Approximate values from a learned model for known or invented materials (not first-principles results)

## hexagonal Tl(0001)/trigonal SrZn₂As₂(0001)
ML-r2SCAN+rVV10 results
remark: this method failed a lab check
work of separation: 0.8 J/m^2

## cubic Ni₃Ge(110)/cubic Nb₃Pt(100)
ML-r2SCAN+rVV10 results
remark: this method failed a lab check
work of separation: 5.2 J/m^2

## cubic ZnTe(110)/tetragonal BaNb₇O₉(001)
ML-r2SCAN+rVV10 results
remark: this method failed a lab check
work of separation: 0.5 J/m^2

## I4/mmm Ba4Sb2O(001) on P-4m2 AlInP2(100) [zincblende (110)]
ML-r2SCAN+rVV10 results
remark: this method failed a lab check
work of separation: 0.6 J/m^2

## tetragonal BaNb₇O₉(001)/tetragonal BaTiO₃(100)
ML-r2SCAN+rVV10 results
remark: this method failed a lab check
work of separation: 2.5 J/m^2

## P63/mmc Hf(0001) on C2/c YNbO4(010)
ML-r2SCAN+rVV10 results
remark: this method failed a lab check
work of separation: 2.2 J/m^2

## orthorhombic BaAg₂(011)/tetragonal SnO₂(110)
ML-r2SCAN+rVV10 results
remark: this method failed a lab check
work of separation: 1.8 J/m^2

## cubic ScNiBi(110)/cubic Ti₃InN(111)
ML-r2SCAN+rVV10 results
remark: this method failed a lab check
work of separation: 3.1 J/m^2

## tetragonal V₃B₂(201)/orthorhombic Sb₂S₃(100)
ML-r2SCAN+rVV10 results
remark: this method failed a lab check
work of separation: 2.4 J/m^2

## tetragonal HfO₂(001)/cubic ScSe(100)
ML-r2SCAN+rVV10 results
remark: this method failed a lab check
work of separation: 1.3 J/m^2

## Imm2 Cu2GeTe3(010) on F-43m HgS(110)
ML-r2SCAN+rVV10 results
remark: this method failed a lab check
work of separation: 0.7 J/m^2

## R-3m CuAlO2(01-12) on F-43m BeSe(110)
ML-r2SCAN+rVV10 results
remark: this method failed a lab check
work of separation: 0.5 J/m^2

## I41/amd Sn(101) on P63/mmc Mg(0001)
ML-r2SCAN+rVV10 results
remark: this method failed a lab check
work of separation: 1.2 J/m^2

## I4/mmm SrO2(001) on Fm-3m YP(100)
ML-r2SCAN+rVV10 results
remark: this method failed a lab check
work of separation: 1.1 J/m^2

## monoclinic ZnWO₄(010)/cubic ScB₁₂(111)
ML-r2SCAN+rVV10 results
remark: this method failed a lab check
work of separation: 1.9 J/m^2

## trigonal TiSe₂(0001)/rhombohedral Al₄C₃(0001)
ML-r2SCAN+rVV10 results
remark: this method failed a lab check
work of separation: 0.6 J/m^2